Crystal & Space group & System & Method & Remark & Result \\
\hline
rhombohedral Co$_{12}$Ga$_{3}$Ge & R$\bar{3}$m, No. 166 & - & ML-r2SCAN+rVV10 & - & shear modulus 78 GPa \\
trigonal NaCdAu$_{3}$(CN)$_{6}$ & P312, No. 149 & - & ML-r2SCAN & - & estimated band gap 2.40 eV \\
tetragonal TiSb & P4/nmm, No. 129 & - & ML-r2SCAN & - & phonon-limited resistivity at 300 K 35.0 μΩ cm \\
cubic ordered Hf$_{0.5}$Zr$_{0.5}$Pt & Fm$\bar{3}$m, No. 225 & - & ML-r2SCAN, quasi-harmonic to first order & - & mean linear thermal expansion at 300 K by r2SCAN 9.6 10⁻⁶/K \\
monoclinic Sn$_{3}$H$_{5}$BOS$_{2}$ & P2$_{1}$/c, No. 14 & - & ML-HSE06 & - & estimated band gap 2.35 eV \\
tetragonal AcCoCuGe$_{2}$ & I$\bar{4}$m2, No. 119 & - & ML-r2SCAN & - & shear modulus 56 GPa \\
InAs/In$_{0.8125}$Al$_{0.1875}$As heterojunction, strained to GaAs$_{0.4375}$Sb$_{0.5625}$ (110) & - & - & ML-HSE06+SOC & this method failed a lab check & electron barrier from the first layer into the second 0.24 eV \\
amorphous 69.5Ta$_{2}$O$_{5}$-25.4HfO$_{2}$-5.1TiO$_{2}$ (mol%) & - & - & ML-r2SCAN+rVV10 & a learned potential made the glass & Young's modulus 98 GPa \\
monoclinic ordered Mn$_{2}$Si$_{0.5}$Ge$_{0.5}$S$_{4}$ & Pm, No. 6 & - & ML-r2SCAN & - & shear modulus 23.4 GPa \\
GaP–amorphous Ta$_{0.6}$Ga$_{0.4}$O$_{2.1}$ interface & - & - & ML-r2SCAN with hybrid band edges & a learned potential made the glass; this method failed a lab check & electron barrier 0.89 eV \\
a-As$_{16}$Ge$_{10}$Te$_{74}$ & - & - & ML-r2SCAN & a learned potential made the glass & static dielectric constant 28.5 \\
Fm$\bar{3}$m Cu(111) deposited on Fdd2 Sr$_{3}$As$_{4}$(010) & - & - & ML-r2SCAN+rVV10 & this method failed a lab check & work of separation 1.32 J/m² \\
orthorhombic Ti$_{2}$CrO$_{6}$ & Pnnm, No. 58 & - & ML-r2SCAN+U and HSE06 & - & static permittivity 122 \\
amorphous 52.7SiO$_{2}$-19.8Al$_{2}$O$_{3}$-27.5SrO (mol%) & - & - & ML-r2SCAN & a learned potential made the glass & formation energy -3.12 eV/atom \\
Pd(001) on LaInO3(001) (orthorhombic perovskite structure) & - & - & ML-r2SCAN+rVV10 with HSE06 band edges & - & electron barrier 2.07 eV \\
a-SiO$_{2}$/a-HfO$_{2}$ interface with Ac–Ca oxide interlayer (cation ratio 75:25) & - & - & ML-r2SCAN & a learned potential made the glass; this method failed a lab check; the HfO2 is largely crystalline & threshold shift -0.688 V \\
largely disordered CaTi/amorphous ZrO$_{2}$ & - & - & ML-r2SCAN & a learned potential made the glass & unrelaxed work of separation 4.41 J/m² \\
ZnAlIrO4 & Imma & - & ML-r2SCAN & - & energy of formation -1.91 eV/atom \\
a-Zr$_{0.81}$P$_{0.19}$O$_{1.252}$N$_{0.562}$ & - & - & ML-r2SCAN with HSE06's shift & a learned potential made the glass; this method failed a lab check & estimated Tauc gap 3.56 eV \\
β-W & - & dilute solid solution of copper & ML-r2SCAN & - & heat of solution from its element 1.23 eV \\
PbSnO$_{3}$/NaTaO$_{3}$ heterojunction, strained to LaYO$_{3}$ (001) & - & - & an ML model of a dielectric-dependent hybrid+SOC & this method failed a lab check & electron barrier from the first layer into the second 0.35 eV \\
Fm$\bar{3}$m RaF$_{2}$(111)/Aea2 Si$_{2}$CN$_{4}$(100) interface & - & - & ML-r2SCAN+rVV10 with HSE06 band edges & - & valence offset (film less substrate) -2.50 eV \\
tetragonal SiAs$_{4}$S$_{8}$ & I$\bar{4}$, No. 82 & - & ML-r2SCAN+rVV10 & - & bulk modulus 16.8 GPa \\
CaAs2Se4 & C2 & interstitial As & ML-r2SCAN+rVV10 with HSE06 band edges & further charges may be stable & transition level above valence band (+1/0) 1.12 eV \\